Within ML-r2SCAN meta-GGA, K6MnF8 in Fm-3m is found to have a vibrational free energy (1000 K) of -375 meV/atom.

Within ML-r2SCAN meta-GGA, Mg8Ni2Ir in C2/m is found to have a reflectance (450 nm) of 60.8 %.

Within ML-r2SCAN meta-GGA, NaAcAgO6 in P312 is found to have an electron mass (in the ab plane) of 4.1 m_e.

Within ML-HSE06 hybrid DFT, the (110) surface plane of KLi2FeO3 in Pnma (from the bulk band edges) is found to have an electron affinity of 0.49 eV.